A fitted model's guesses for possibly hypothetical materials (not calculations):

## amorphous Si90N10 oxynitride with 17% N
ML-r2SCAN+rVV10 results
remark: a learned potential made the glass
Young's modulus: 95 GPa

## Y₈As₄Se₃ (space group C2/m), (100) face
ML-RPBE results
work function: 2.98 eV

## Bi₂SnAs₃ (space group I4/mmm)
ML-r2SCAN+rVV10 results
bulk modulus: 67 GPa

## ZrO₂–Ta₂O₅ glass (84.4 mol% ZrO₂, 15.6 mol% Ta₂O₅)
ML-r2SCAN with HSE06's shift results
remark: a learned potential made the glass; this method failed a lab check
estimated Tauc gap: 4.87 eV

## CePtBi (space group F-43m), at 300 K
ML-r2SCAN+rVV10 results
isotopically pure lattice thermal conductivity: 3.24 W/(m K)

## Y₃Ba₃AsS₄ (space group P1̄)
ML-r2SCAN meta-GGA results
bulk modulus: 56 GPa

## Fe₃Cu/a-ZrO₂
ML-r2SCAN meta-GGA results
remark: a learned potential made the glass
unrelaxed work of separation: 1.71 J/m²

## Ba6YCo(BO3)6 (space group R-3), neutral Y vacancy, Y-rich
ML-r2SCAN meta-GGA results
formation energy: 13.71 eV